fwiw the ML-estimated c lattice parameter of Pt4YLi (P-6m2, hexagonal) is 0.4316 nm